Estimates, from a fitted model

For each compound: ML-estimated Debye temperature [K]; ML-estimated formation enthalpy [eV atom⁻¹]; ML-estimated volume per atom [Å³]
Cr2AlN = 606 -0.53 11.20
Sm0.96Dy0.04Ru2Si2 = 356 -0.89 16.74
CoCuSe2 = 251 -0.33 18.11
Fe1.0185Gd0.0315Te (P4/nmm) = 182 -0.16 22.3
GeAs0.8Sb0.2Te3 = 179 -0.11 29.4
CN2 = 751 0.44 8.61
YbFe2Cu4SnPt2 = 248 -0.32 14.97
In0.914Ag0.0616Ni0.0264Pd0.998 = 234 -0.57 17.38
Fe3Si0.1Sn0.9 = 331 -0.03 13.72
Mg2GaB2Rh5 = 418 -0.66 12.63
Sm0.85Ho0.15Mn2SiC = 438 -0.50 14.40
Bi1.58PdPb0.42 = 154 -0.24 24.5
Te3.8CuIr2S0.2 (P-3m1) = 158 -0.28 22.7
Cr5SiP2 = 557 -0.49 12.25
Mg0.9Cd0.1Pd1.25Sb = 259 -0.65 19.46
CaNaSb = 267 -0.91 29.2
CuIr2Te3.75S0.25 (#164) = 159 -0.28 22.6
TaAl5 = 528 -0.22 16.22
TbOs2 = 261 -0.27 17.89
LuMg2 (P63/mmc) = 269 -0.09 25.0
YNi2B = 394 -0.51 13.52
CsGdTeS = 186 -1.86 34.2
NbHfTaN3 = 537 -1.48 11.00
Ba3FeIr1.96Cr0.04O8.5 = 305 -2.08 13.76
K5Mn3ZnH13 = 336 -0.23 14.44
LaNb2Ga4Ni5 = 343 -0.47 15.22
ScFe2Sn2 = 322 -0.30 17.94
NiSb3 = 239 -0.17 23.1
Cr2Al0.92Fe0.08B2 = 790 -0.41 9.53
CoAsRu = 331 -0.24 12.97
BeSb = 361 -0.03 19.03
NaCu1.6Pd0.4P2 = 314 -0.39 15.79